Calculated results with some random noise added

Calculations on the La_Zr-V_Zr pair in the -5 charge state in ZrO2 (monoclinic) with approximate r2SCAN yield an activation energy for migration (along [0 0 1]) of 2.69 eV.
Calculations on a single Mn atom replacing Ga with C on the Ga sublattice as its nearest neighbour in wurtzite GaN (P63mc) with approximate HSE06 yield an energy of the +3/+2 transition below the conduction band bottom of 2.64 eV.
Calculations on N on O's site next to interstitial H in anatase TiO2 with approximate HSE06 (remark: the host may rearrange around N_O–H_i(+8); N_O–H_i(+8) may not be converged; N_O–H_i(+6) may not be converged) yield a ε(+8/+6) above the valence band maximum of 1.32 eV.
Calculations on a tantalum atom occupying a tin site next to a vacant tin site in rutile SnO2 (P42/mnm) with approximate HSE06 (remark: Ta_Sn–v_Sn can rearrange into a lower defect) yield a -2/-3 thermodynamic level (from VBM) of 1.96 eV.